Predictions of a model fitted to DFT for possibly hypothetical materials:

When Rb₇BaSbTe₃ (Cmme, orthorhombic) is calculated with ML-HSE06 hybrid DFT, the estimated E_gap is 1.35 eV. We ran ML-HSE06 hybrid DFT on SeCa₃Cl₁₀ (P2₁/c, monoclinic) and found that its estimated E_gap is 3.90 eV. We ran ML-r2SCAN meta-GGA on PdCu₃ on an InGaP₂ (001) substrate and found that its γ_int is 0.52 J/m2. We ran ML-r2SCAN meta-GGA on the (10-12) surface of La3Ta2N6 (P63/mmc) and found that its WF is 2.68 eV. We ran ML-r2SCAN meta-GGA on Cu3Zr (P63/mmc) and found that its shear modulus of elasticity is 40.5 GPa. When Ag₂AsPSe₄ (P1, triclinic) is calculated with ML-r2SCAN+rVV10, the κL (avg., isotopically pure, 300 K, r2SCAN-BTE) is 0.50 W/(m·K). When La vacancy (Va_La) diffusion in La₃VO₇ (P3m1, trigonal) (ion charge: 3, path: the easiest) is calculated with ML-r2SCAN on a learned potential's paths, the migration energy is 1.62 eV. When Fe₂CuMo₃W₉N₁₆ (Fd3̄m, cubic) is calculated with ML-r2SCAN meta-GGA, the room-temperature resistivity is 86 μΩ-cm.